Approximate values from a learned model (not first-principles results)

ML-r2SCAN+rVV10 predicts that NaLiBr2 (I-42d) has an E_f of -1.70 eV per atom.

ML-HSE06 + spin-orbit coupling gives InAs₀.₉₃₇₅Sb₀.₀₆₂₅/InAs₀.₁₈₇₅P₀.₇₅Sb₀.₀₆₂₅ grown on GaAs(001) (remark: this method failed a lab check) a CBO (InAs₀.₁₈₇₅P₀.₇₅Sb₀.₀₆₂₅ − InAs₀.₉₃₇₅Sb₀.₀₆₂₅) of 0.34 eV.

ML-r2SCAN+rVV10 on a learned potential's paths gives Be migration by the vacancy mechanism in Be2TeSe (P-4m2) (charge: 2, path: the easiest) a barrier height for migration of 1.38 eV.

ML-r2SCAN and r2SCAN+rVV10 gives gold(I) fluoride (I4₁/amd, No. 141) a static dielectric constant ε0 of 6.55.

ML-DFT-r2SCAN predicts that Ti₆GaSn (Amm2, No. 38) has a predicted energy band gap of 0.00 eV.

ML-DFT-r2SCAN gives Rb₃EuF₇ (Cm, No. 8) a conduction-band effective mass of 20.8 mₑ.

ML-DFT-r2SCAN predicts that Be₃TeO₆ (P2₁, No. 4) has a static dielectric constant ε0 of 8.0.

ML-r2SCAN+rVV10 predicts that double-layer NbMgTe₂ (remark: this method failed a lab check) has a reversible work of separation per unit interface area of 0.354 J m-2.